At the ML-r2SCAN level, SrLa2PtO5 (P-1) shows a static dielectric constant κ of 24.
According to ML-r2SCAN+rVV10, the Pb(110)/single-layer ZrNCl junction has an ideal work of separation (unrelaxed) of 0.3 J/m^2.
According to ML-HSE06 + spin-orbit coupling, the In0.5625Ga0.4375As0.125Sb0.875/Al0.5625In0.4375As interface (substrate: In0.375Ga0.625Sb(001)) (remark: this method failed a lab check) has a conduction-band offset (In0.4375Al0.5625As minus In0.5625Ga0.4375As0.125Sb0.875) of 0.0 eV.
At the ML-r2SCAN+rVV10 level, P42/mnm RuO2(110) on Fm-3m YSb(100) (remark: this method failed a lab check) shows a work per unit area to separate the interface into two free surfaces of 1.9 J/m^2.